# Predictions of a model fitted to DFT for materials that may not exist (not calculations)

- LaIn3O6 [P42/n]: ML-r²SCAN clamped-ion dielectric permittivity ε(∞) 4.35
- Fe₂NbTe₃ [P2₁/m], (10-2) facet: ML-r2SCAN+rVV10 workfunction 4.57 eV
- In [R-3m], dilute La impurity: ML-r2SCAN+rVV10 solution energy referenced to the solute's elemental chemical potential -1.41 eV
- K₀.₅Ag₀.₅NbO₃/Ba₀.₅Pb₀.₅HfO₃ heterostructure, pseudomorphic on Y₀.₅Bi₀.₅Al₀.₅Lu₀.₅O₃(001): an ML model of a dielectric-dependent hybrid+SOC (remark: this method failed a lab check) valence band discontinuity ΔEv (positive if higher in the first layer) -0.25 eV
- C24H37AuCl4O10 [P-1]: ML-r2SCAN+rVV10 effective mass of a hole (m*h) 11.1 m0
- YCu₂GaAl [I4mm]: ML-r²SCAN G 42.0 GPa
- YGa3(BO3)4 [R32], Ga on Y's site: ML-DD-RSH-CAM (remark: further charges may be stable) acceptor ionization energy (-/0) 6.17 eV
- Ba5Bi6O18 [C2/m]: ML-r²SCAN enthalpy of formation -1.84 eV per atom
- CaGaSi [P-62m]: ML-r²SCAN ωp 3.87 eV
- BaSnCl₄ [P4/nmm]: ML-r2SCAN and r2SCAN+rVV10 static relative permittivity 29.3
- Al₃Zn₃PdRu [P4/nmm]: ML-r²SCAN estimated VBM–CBM gap 0.00 eV
- BaPaTaO₆ [Pna2₁], (100) facet, from the bulk band edges: ML-r²SCAN IP 6.04 eV
- Hg₂GeS₄ [I-42m], temperature: 300 K: ML-r²SCAN lattice thermal conductivity without isotope scattering 0.68 W/m·K
- Mg3TiO5 [I4/mcm], neutral O vacancy, O-rich: ML-r²SCAN energy of formation 6.08 eV
- In0.25Ga0.75As/AlAs0.25P0.75 on Ge(110): ML-HSE06+SOC (remark: this method failed a lab check) conduction band discontinuity ΔEc (positive if higher in the second layer) 0.07 eV
- TaNb3Ga2C2 [P3m1]: ML-r²SCAN ωp 4.27 eV
- In₀.₂₅Ga₀.₇₅N/Al₀.₃₁₂₅Ga₀.₆₈₇₅N heterostructure, pseudomorphic on In₀.₀₆₂₅Ga₀.₉₃₇₅N(0001): ML-HSE06+SOC (remark: this method failed a lab check) valence band discontinuity ΔEv (positive if higher in the first layer) 0.43 eV
- amorphous Al65S35: ML-r2SCAN+rVV10 (remark: a learned potential made the glass) mass density (ρ) 2.59 g/cm³
- La₂NaScSe₅ [Cmc2₁]: ML-r2SCAN+rVV10 effective mass of a hole (m*h) 0.76 m0
- AcN₂ [C2/c], (11-2) facet: ML-PBEsol workfunction 2.19 eV
- C15 HfMo₂ (100) on cubic GaSb (110): ML-r2SCAN+rVV10 with HSE06 band edges (remark: this method failed a lab check) n-type SBH 0.50 eV
- BiNbO4 [Pnna], Zr on Nb's site: an ML model of the study of a defect (r2SCAN, against HSE06's band edges) (remark: further charges may be stable) E_f(defect) at EF = (EV + EC)/2 for the most favorable chemical potentials -0.23 eV
- Li2GeCl4 [Pbam]: ML-r2SCAN+rVV10 average electron effective mass 0.70 m0
- glassy Ba₁₉.₆Ta₁₇.₄O₆₃: ML-r2SCAN+rVV10 (remark: a learned potential made the glass) mass density (ρ) 6.48 g/cm³
- glassy Ta₁₃.₉Si₁₃.₉La₃.₈O₆₈.₄: ML-r2SCAN+rVV10 (remark: a learned potential made the glass) mass density (ρ) 5.24 g/cm³
- Ba₈SiGe₃Rh₈ [C2/c]: ML-r²SCAN incompressibility 48.2 GPa
- trigonal Te (10-10)/orthorhombic Sr₂Si (001) heterostructure, coincidence cell 2: ML-r2SCAN+rVV10 with HSE06 band edges valence band discontinuity ΔEv (positive if higher in the film) 0.00 eV
- β-Al₀.₇₅In₀.₅Ga₀.₇₅O₃/β-In₀.₅Ga₁.₅O₃ heterostructure, pseudomorphic on β-Al₁.₅In₀.₅O₃(001): an ML model of a dielectric-dependent hybrid+SOC (remark: this method failed a lab check) valence band discontinuity ΔEv (positive if higher in the first layer) -0.05 eV
- YSi–H-terminated diamond (001) interface: ML-r2SCAN with HSE06 band edges (remark: this method failed a lab check) n-type SBH 3.61 eV
- La2Co2O5 [Pnma], at 300 K: ML-r2SCAN+U lattice thermal conductivity without isotope scattering 2.16 W/m·K
- Rb5H4Cl [Immm]: ML-r2SCAN+rVV10 incompressibility 13.9 GPa
- Sr₃SnAs₄ [Pnma]: ML-HSE06 estimated VBM–CBM gap 1.05 eV